Rough figures, taken from calculations and perturbed at random

1. monoclinic HfO2 in P21/c, nearest-neighbor pair of a Cu_i interstitial and an Y_Hf substitution: approximate HSE06 E(+2/+1) − E_VBM 0.67 eV